Formula	Theory	Remark	low-frequency dielectric constant
amorphous Sc34Si34Mg32 oxide	ML-DFT (r2SCAN)	a learned potential made the glass	10.5
melt-quenched amorphous Si32La10.1O15N42.8	ML-DFT (r2SCAN)	a learned potential made the glass	13.0
melt-quenched amorphous Se-Ge-Sn (38 at.% Ge and 21 at.% Sn, balance Se)	ML-DFT (r2SCAN)	a learned potential made the glass	30.1
amorphous Ge51Si12Te20Se17	ML-DFT (r2SCAN)	a learned potential made the glass	19.8